Please note that all values here are machine-learned estimates of the indicated method's results, not actual calculations or measurements. Some random noise has been added.

Estimated work of separation (relaxed separated slabs minus the joined interface, per unit area, with the impurity on its preferred side) for Cu(111) bonded to CaO(001) (rock salt structure) with 5.0 atoms of oxygen per square nanometre in between (remark: not checked against measurements) (ML-DFT (r2SCAN)): 0.9 J m-2.
We consider the Ca(001)/B-terminated ZrB2(0001) (aluminium diboride structure) boundary decorated with 2.9e14 atoms/cm² of carbon (remark: not checked against measurements), for which the ML-DFT (r2SCAN) work of separation is about 2.9 J m-2.
As for C-site Bi neighboring the Na interstitial in 4H-SiC (No. 186), the complex binding energy (energy released on pairing) for neutral pair from neutral constituents with ML-hybrid DFT (HSE06) comes out at 0.58 eV.
The work of separation (relaxed separated slabs minus the joined interface, per unit area, with the impurity on its preferred side) obtained with ML-DFT (r2SCAN) for Ni(111) bonded to ZrN(110) (rock salt structure) with 2.3e14 atoms/cm² of carbon in between (remark: not checked against measurements) is 3.8 J m-2.
Entry for an extra zinc atom between lattice sites where Y3Si5 meets SiGe(100) (remark: an idealized interface): ML-DFT (r2SCAN) energy of segregation (dopant at the optimal interface site minus dopant in the semiconductor) = -2.3 eV.
The value we adopt for the ML-hybrid DFT (HSE06) Eb (energy cost of separating the pair) for neutral pair from neutral constituents of the phosphorus-chlorine pair (P_Ge–Cl_Ge) in α-Ge is about 0.87 eV.
[ML-DFT (r2SCAN)] The work of separation (relaxed separated slabs minus the joined interface, per unit area, with the impurity on its preferred side) for W(110) on ZrC(110) (rock salt structure) with a sheet density of 1.4e15 fluorine atoms per cm² where the two meet (remark: not checked against measurements) is 1.0 J m-2.
As for Ag(111) on TeO2(101) (paratellurite structure) with sulfur at an areal density of 5.8 nm^-2 trapped beneath the film (remark: not checked against measurements), the relaxed work of separation (cost per unit area of detaching the film, with the impurity on the more favourable face) with ML-DFT (r2SCAN) comes out at 0.1 J m-2.
Going by ML-DFT (r2SCAN), the separation energy per unit area (after relaxation, impurity kept on the side that minimizes the energy) for the In(101)/ZrO2(001) (baddeleyite structure) stack with 0.40 ML of boron between the layers (remark: not checked against measurements) should be 0.0 J m-2.
Density functional theory with ML-DFT (r2SCAN) puts the dopant segregation energy (positive if the dopant prefers the semiconductor interior to every interface site) for interstitial tantalum in the interfacial region of ZrN/Ge(100) (remark: an idealized interface) at about -3.1 eV.
Note that the ML-hybrid DFT (HSE06) complex binding energy (energy released on pairing) for neutral defects for Hf on Ge's site next to Nb on Si's site in zinc-blende SiGe (F-43m, an ordered alloy) is 2.3 eV.
Q: What is the ML-DFT (r2SCAN) relaxed work of separation (cost per unit area of detaching the film, with the impurity on the more favourable face) for Ag(111) on RuO2(110) (rutile structure) with an amount of oxygen equivalent to 0.67 ML trapped beneath the film (remark: not checked against measurements)? A: about 1.0 J m-2.
According to ML-hybrid DFT (HSE06), the pairing energy (positive if bound) for neutral pair from neutral constituents for a complex of Re on the Mg site and N on the O site in MgO equals 5.3 eV.
The best-site segregation energy (interface minus semiconductor interior) for arsenic substituting for Si at the junction of Zr3Au and Si(110) (remark: an idealized interface), according to ML-DFT (r2SCAN), is -1.3 eV.
Note on the F–Fe complex (F(i)–Fe(i)) in anatase (TiO2): pair binding energy (positive if bound) for neutral pair from neutral constituents with ML-hybrid DFT (HSE06) is 3.4 eV.
According to ML-r2SCAN+rVV10, the relaxed work of adhesion for the Pd(111)-on-HfO2(110) (polar orthorhombic hafnia structure) interface carrying 8.2 chlorine atoms per square nanometre (remark: this method failed a lab check: a work of adhesion's change between two substrates) equals about 0.9 J m-2.
